Estimated by a model fitted to DFT

hexagonal Co(10-11)/cubic InSb(110) interface by ML-predicted r2SCAN+rVV10 (remark: this method failed a lab check: work of separation) → work of separation 2 J m⁻²